melt-quenched amorphous 75ZnO-17.5Ta$_2$O$_5$-7.5Nb$_2$O$_5$ (mol%) by ML-r2SCAN+rVV10 (remark: a learned potential made the glass) -> formation energy -2.35 eV/atom
amorphous Co68Zr14Si12B6 by ML-r2SCAN (remark: a learned potential made the glass) -> formation energy -0.15 eV/atom
melt-quenched amorphous Ge$_{21}$Sn$_6$S$_{52}$Sb$_{21}$ by ML-r2SCAN+rVV10 (remark: a learned potential made the glass) -> formation energy -0.21 eV/atom
a-Mo$_{75}$Ti$_{14}$Y$_{11}$ by ML-r2SCAN (remark: a learned potential made the glass) -> formation energy 0.28 eV/atom
amorphous Ge11Te73Se16 by ML-r2SCAN+rVV10 (remark: a learned potential made the glass) -> formation energy 0.06 eV/atom
amorphous Sn54Hf19In14Al13 oxide by ML-r2SCAN+rVV10 (remark: a learned potential made the glass) -> formation energy -2.31 eV/atom
amorphous Zn86Se7Ga7 oxide by ML-r2SCAN+rVV10 (remark: a learned potential made the glass) -> formation energy -1.62 eV/atom
amorphous In87Si10Zn3 oxide by ML-r2SCAN+rVV10 (remark: a learned potential made the glass) -> formation energy -1.91 eV/atom
amorphous Zr53Zn47 oxide by ML-r2SCAN+rVV10 (remark: a learned potential made the glass) -> formation energy -2.88 eV/atom
a-Cu$_{73}$Ni$_{16}$Ta$_{11}$ by ML-r2SCAN (remark: a learned potential made the glass) -> formation energy 0.08 eV/atom
amorphous Co68P22Zr10 by ML-r2SCAN (remark: a learned potential made the glass) -> formation energy -0.30 eV/atom
a-Co$_{42}$Fe$_{25}$Hf$_{16}$B$_{17}$ by ML-r2SCAN (remark: a learned potential made the glass) -> formation energy -0.08 eV/atom
amorphous Si78Na18Sn4 oxide by ML-r2SCAN+rVV10 (remark: a learned potential made the glass) -> formation energy -2.83 eV/atom
melt-quenched amorphous P$_{13}$Ge$_{14}$Te$_{46}$Se$_{27}$ by ML-r2SCAN+rVV10 (remark: a learned potential made the glass) -> formation energy 0.02 eV/atom
melt-quenched amorphous 58B$_2$O$_3$-42P$_2$O$_5$ (mol%) by ML-r2SCAN+rVV10 (remark: a learned potential made the glass) -> formation energy -2.40 eV/atom
melt-quenched amorphous Ge$_{26}$P$_{25}$Se$_{35}$Te$_{14}$ by ML-r2SCAN+rVV10 (remark: a learned potential made the glass) -> formation energy -0.02 eV/atom
melt-quenched amorphous Ni$_{75}$H$_{25}$ (density 2.308 g/cm³) by ML-r2SCAN+rVV10 (remark: a learned potential made the glass) -> formation energy 0.22 eV/atom
melt-quenched amorphous Si$_{39}$Ga$_{37}$Te$_{24}$ by ML-r2SCAN+rVV10 (remark: a learned potential made the glass) -> formation energy 0.02 eV/atom
melt-quenched amorphous C$_{58}$N$_{17}$Ta$_{25}$ (density 3.125 g/cm³) by ML-r2SCAN+rVV10 (remark: a learned potential made the glass) -> formation energy 0.12 eV/atom
melt-quenched amorphous Ni$_{73}$Al$_{12}$N$_{15}$ by ML-r2SCAN (remark: a learned potential made the glass) -> formation energy -0.08 eV/atom
amorphous Nb95Ta5 oxide by ML-r2SCAN+rVV10 (remark: a learned potential made the glass) -> formation energy -2.85 eV/atom
melt-quenched amorphous 41.8Bi$_2$O$_3$-58.2ZnO (mol%) by ML-r2SCAN+rVV10 (remark: a learned potential made the glass) -> formation energy -1.34 eV/atom
a-Co$_{89}$B$_6$Ga$_5$ by ML-r2SCAN (remark: a learned potential made the glass) -> formation energy 0.08 eV/atom
amorphous Fe48Ga30P15Ni7 by ML-r2SCAN (remark: a learned potential made the glass) -> formation energy -0.07 eV/atom